ML-DFT-r2SCAN gives GaV4Te4Se4 (#216) a mass per unit volume of 5.81 g/cm^3.
ML-r²SCAN+rVV10 and r²SCAN gives AlSi2As (#122) a maximum longitudinal piezoelectric coefficient e_33* of 0.10 C/m².
ML-r²SCAN+U predicts that AuGaF5 (#15) has a maximum phonon frequency of 640 cm-1.
ML-DFT-r2SCAN gives SrZr2V2O (#123) a reflectance at a wavelength of 550 nm of 50.0 %.
ML-r²SCAN shifted to the HSE06 gap gives Na2CaUTe4 (#119) a limiting efficiency of a 0.5-micrometre-thick solar cell based on the direct absorption spectrum of 21.0 %.
ML-DFT-r2SCAN gives Ce2Pd3Ir3B4 (#191) a magnetization of 0.082 T.
ML-DFT-r2SCAN predicts that Ni4PdPt3 (#123) has a Pugh's ratio B/G of 2.47.
ML-DFT-r2SCAN predicts that Zr3Ca4 (#139) has a r.m.s. Fermi speed of 2.91 ×10⁵ m/s.
ML-DFT-r2SCAN predicts that Ti3TaN4 (#20) has a minimum plasma energy ħω_p of 5.85 eV.
ML-r²SCAN+U gives Ca4Mn3O7 (#166) a mass per unit volume of 4.17 g/cm^3.
ML-DFT-r2SCAN gives La6TiO8(PO4)2 (#5) a magnitude of the hydrostatic piezoelectric strain constant of 2.82 pC/N.
ML-DFT-r2SCAN gives Rb2ThPu3O12 (#12) a separation between the lowest conduction band and the next one of the same spin of 0.09 eV.